# A fitted model's guesses

At the ML model of the study of adsorption in HSE06+D4 (starting from r2SCAN's structures) level, BV₈Se₁₄S₂(100) surface (Pm, no. 6) shows an OH adsorption energy (HSE06+D4) of 0.30 eV.
At the ML model of the study of adsorption in HSE06+D4 (starting from r2SCAN+rVV10's structures) level, the (01-12) surface of Zr2ScAlCN (P-3m1) shows a ΔE_O* (HSE06+D4) of -2.85 eV.
At the ML-RPBE level, the (10-10) surface of Ca2Au6Si (P-3m1) shows a HCOO adsorption energy (RPBE) of -1.85 eV.
At the ML-DFT (r2SCAN) level, Zn₄Au₄Zr₃(010) surface (Immm, no. 71) shows a N adsorption energy (r2SCAN) of -1.53 eV.